{"compound": "Al₃MnGe", "space_group": "P6₃/mmc", "system": "neutral Ge vacancy defect (Vac_Ge), at the Ge-rich extreme", "method": "ML-DFT-r2SCAN", "formation energy E_f [eV]": 0.97}
{"compound": "AlPtIrMn", "space_group": "I4̄m2", "system": "(112) face", "method": "ML-DFT-PBEsol", "surface energy per unit area [J m⁻²]": 2.09}
{"compound": "Ga₂BePt₂", "space_group": "P3̄m1", "system": "(011̄1) face", "method": "ML-DFT-PBEsol", "surface energy per unit area [J m⁻²]": 1.31}
{"compound": "Cd₅Zn₅Se₄S₆", "space_group": "P2₁/m", "system": "(012) face, from the bulk band edges", "method": "ML-DFT-HSE06", "E_vac − E_VBM [eV]": 6.32}
{"compound": "Zr₅Pb₃/Si(111) stack, with interfacial Er", "method": "ML-r²SCAN with HSE06 band edges", "remark": "this method failed a lab check; 4f levels left out", "Schottky barrier height for electrons [eV]": 0.23}
{"compound": "calcium in copper at 550 K", "method": "ML-DFT-r2SCAN", "grain boundary segregation free energy [eV]": -1.38}
{"compound": "Pb on F-terminated diamond(111)", "method": "ML-DFT-r2SCAN", "areal energy density of the interface [J m⁻²]": -5.13}
{"compound": "SrCs₂GeO₄", "space_group": "Pc", "method": "ML-DFT-r2SCAN", "conduction-band effective mass [mₑ]": 0.41}
{"compound": "TaAgZn₂O₆", "space_group": "Fm3̄m", "method": "ML-DFT-r2SCAN", "remark": "without LO-TO splitting", "highest-frequency Γ mode without LO–TO splitting [cm⁻¹]": 799}
{"compound": "Pm-3m ZrRu(111) on I-42d ZnGeAs2(110)", "method": "ML-r²SCAN+rVV10 with HSE06 band edges", "remark": "this method failed a lab check", "Schottky barrier height for electrons [eV]": 0.55}
{"compound": "Na2GeO3", "space_group": "C2/c", "system": "(13-3) surface", "method": "ML-DFT-r2SCAN", "E_vac − E_VBM [eV]": 5.49}
{"compound": "non-crystalline Ti-Si-Al-Zr-O (cation ratio Ti:Si:Al:Zr = 42:28:17:13)", "method": "ML-r²SCAN+rVV10", "remark": "a learned potential made the glass", "energy of formation from the elements [eV/atom]": -3.21}
{"compound": "non-crystalline Mg₂₂.₈Si₁₀.₅Ta₁₀.₅O₂₈.₁N₂₈.₁", "method": "ML-DFT-r2SCAN", "remark": "a learned potential made the glass", "static relative permittivity εr": 13.5}
{"compound": "In₀.₁₈₇₅Ga₀.₈₁₂₅As₀.₆₈₇₅P₀.₃₁₂₅/GaAs₁₋ₓPₓ (x = 0.5), pseudomorphic on GaAs(001)", "method": "ML-HSE06+SOC", "remark": "this method failed a lab check", "VBO (first layer − the second layer) [eV]": 0.05}
{"compound": "Sc₂PbTe₄", "space_group": "C2/m", "system": "(001) face", "method": "ML-r²SCAN+rVV10", "E_vac − E_VBM [eV]": 4.70}
{"compound": "Fm-3m GeTe(111) on R-3m SnSb2Te4(0001)", "method": "ML-r²SCAN+rVV10 with HSE06 band edges", "VBO (film − the substrate) [eV]": 0.48}
{"compound": "SrAg35", "space_group": "P-6m2", "system": "(10-11) surface", "method": "ML-DFT-r2SCAN", "work function [eV]": 4.01}
{"compound": "non-crystalline germanium-antimony-tellurium-selenium (57 at.% Ge, 10 at.% Sb, 12 at.% Te and 21 at.% Se)", "method": "ML-r²SCAN+rVV10", "remark": "a learned potential made the glass", "Young modulus [GPa]": 41.4}
{"compound": "amorphous Ge0.9Dy0.1O1.95 on In2AsP", "method": "ML-r²SCAN with hybrid band edges", "remark": "a learned potential made the glass; this method failed a lab check; 4f levels left out", "conduction band discontinuity (insulator minus the semiconductor) [eV]": 1.81}
{"compound": "body-centered cubic Nb", "system": "Cu as a dilute alloying solute", "method": "ML-DFT-r2SCAN", "E_sol relative to the pure solute element [eV]": 0.46}
{"compound": "Hf₃BCo₂", "space_group": "Immm", "system": "(107) face", "method": "ML-RPBE", "energy of oxygen adsorption with the revised Perdew–Burke–Ernzerhof (RPBE) functional [eV]": -2.56}
{"compound": "Al₀.₂₅Ga₀.₇₅As₀.₇₅P₀.₂₅/AlAs₁₋ₓPₓ (x = 0.6875), pseudomorphic on GaAs(110)", "method": "ML-HSE06+SOC", "remark": "this method failed a lab check", "VBO (first layer − the second layer) [eV]": 0.58}
{"compound": "In₀.₃₁₂₅Ga₀.₆₈₇₅As₀.₇₅Sb₀.₂₅/InₓAl₁₋ₓAs (x = 0.25), pseudomorphic on InP(001)", "method": "ML-HSE06+SOC", "remark": "this method failed a lab check", "VBO (first layer − the second layer) [eV]": 0.60}
{"compound": "Sn₃Ga₂In₃Ca₄", "space_group": "R3̄m", "method": "ML-r²SCAN+rVV10", "shear modulus [GPa]": 24.6}